Estimated by a model fitted to DFT

Formula, Symmetry, System, Method, Remark, Result
TaN, P-6m2, "Mo substituting N and migrating via a N vacancy, WC-type", ML-predicted r2SCAN, -, migration barrier 4.84 eV
C, -, "Cu interstitial, q = +2, diamond-cubic", surrogate r2SCAN, -, kinetic barrier to long-range diffusion 0.71 eV
beta-Ga2O3, C2/m, F_O-Li_i complex, ML-estimated HSE06, -, reaction energy gain for F_O(+1) + Li_i(+1) → F_O–Li_i(+2) -0.39 eV
hexagonal La2O3, -, complex of a Br atom occupying an O site and a C_O substitution, surrogate HSE06, shallow levels aren't counted, +7/+5 charge-state transition energy above the VBM 2.39 eV
rock-salt MgO, -, Y occupying one Mg site and the O vacancy side by side, surrogate HSE06, -, binding energy of the +2 complex -0.48 eV
4H-SiC, -, P replacing a C atom paired with a Mn interstitial, ML-HSE06, shallow levels aren't counted, +2/+1 thermodynamic level below the CBM 1.52 eV
ZnTe, F-43m, "S hopping via vacancies, zinc-blende, on Te's site, paired with a vacancy of Te, charge +2", ML-predicted r2SCAN, -, long-range migration barrier 1.43 eV
zinc-blende SiGe, F-43m, "As_Si-Fe_i pair, an ordered alloy", surrogate HSE06, -, defect-pair binding energy for As_Si(+1) + Fe_i(0) + e⁻ → As_Si–Fe_i(0) 0.07 eV
argutite (GeO2), -, complex of In at a Ge site and substitutional Mo on the Ge sublattice, ML-HSE06, shallow levels aren't counted, E(0/-1) − E_VBM 3.43 eV
θ-Al2O3, -, C on O's site next to a vacancy of O, ML-predicted HSE06, -, binding energy for E_F pinned at the valence band's top -3.13 eV
"Hf0.5Zr0.5O2 in hafnia's polar orthorhombic form, with Hf and Zr in alternate (001) planes", -, Al-on-Zr substitution and an extra K atom between lattice sites side by side, ML-HSE06, shallow levels aren't counted, thermodynamic charge transition level (0/-2) from the valence band 5.57 eV
monoclinic ZrO2, P21/c, one Al atom in place of a host Zr atom directly beside the Si_Zr substitutional defect, surrogate HSE06, -, binding energy with the Fermi level at mid-gap 0.68 eV
diamond cubic Si, Fd-3m, Ag_Si-O_i pair, ML-predicted HSE06, -, energy released by the reaction Ag_Si(+1) + O_i(0) → Ag_Si–O_i(+1) 0.64 eV
tetragonal SrTiO3, -, complex of substitutional Cd on the Sr sublattice and the Sr vacancy, ML-predicted HSE06, shallow levels aren't counted, (0/-2) level measured from the valence band maximum 0.69 eV
wurtzite GaN, -, F interstitial paired with interstitial Li, ML-predicted HSE06, shallow levels aren't counted, +2/0 thermodynamic level below the CBM 2.92 eV
α-quartz SiO2, -, As_Si-N_i complex, ML-predicted HSE06, -, binding energy for As_Si(+1) + N_i(0) → As_Si–N_i(+1) 0.38 eV
B4 ZnO, -, first-neighbour pair formed by substitutional Ge on the Zn site and the Zn vacancy, ML-estimated HSE06, -, binding energy of the +1 complex 1.55 eV
litharge-type SnO, -, +3 state of Pd atom at an interstitial site, estimated HSE06, -, migration barrier 0.87 eV
germanium, -, nearest-neighbour configuration of the Bi_Ge substitutional defect and Zn substituting for Ge, estimated HSE06, -, binding energy evaluated at mid-gap 0.8 eV
rhombohedral LaAlO3, -, cadmium on the aluminum site next to interstitial lithium, estimated HSE06, -, binding energy for E_F pinned at the conduction band's bottom 0.32 eV
c-BN, -, complex of chlorine replacing a nitrogen atom and fluorine substituting for nitrogen, ML-HSE06, -, "energy lowering upon pairing, Cl_N(+2) + F_N(+2) → Cl_N–F_N(+4) -2.24 eV"
β-Si3N4, -, nearest-neighbour pair of the K_i defect and Sc on the Si sublattice, ML-estimated HSE06, shallow levels aren't counted, 0/-2 ionization level above the VBM 5.29 eV
ZnSe, F-43m, "vacancy-mediated germanium diffusion, zinc-blende, on Zn's site, paired with a vacancy of Zn, charge -2", ML-r2SCAN, -, kinetic barrier to long-range diffusion 1.6 eV
GaSb, -, "+2 state of Zr on the Ga site paired with a Ga vacancy, zinc-blende", surrogate HSE06, -, migration barrier 1.92 eV
bixbyite In2O3, -, nearest-neighbor pair of a Ta_In substitution and Ge substituting for In, ML-estimated HSE06, -, "binding energy, neutral complex from neutral partners -0.49 eV"
2H-WSe2, -, complex of beryllium at a tungsten site and a H_i interstitial, ML-predicted HSE06, -, binding energy of the complex formed via Be_W(-3) + H_i(0) → Be_W–H_i(-3) 1.53 eV
CoSi2, -, "Zn_Si bound to a nearest-neighbour Si vacancy, fluorite-type", ML-r2SCAN, -, long-range migration barrier 1.83 eV
cubic CdTe, -, single Hf atom replacing Cd and the Cl interstitial on neighbouring sites, surrogate HSE06, shallow levels aren't counted, ε(+3/+1) referenced to the valence band edge 0.03 eV
Si2N2O, Cmc21, arsenic at an oxygen site paired with a carbon interstitial, surrogate HSE06, -, complex binding energy for total charge 0 1.86 eV
tetragonal rutile SnO2, -, Mo on Sn's site next to Nb on Sn's site, ML-predicted HSE06, shallow levels aren't counted, +3/+2 thermodynamic level (from VBM) 1.73 eV
monoclinic HfO2, -, V_O vacancy next to a nitrogen atom at an interstitial site, surrogate HSE06, shallow levels aren't counted, +4/+3 thermodynamic level (from VBM) 1.29 eV
cubic Y2O3, Ia-3, nearest-neighbour pair of substitutional Mo on the Y site and the Cu_Y substitutional defect, ML-estimated HSE06, shallow levels aren't counted, ε(+2/+1) − E_V 1.8 eV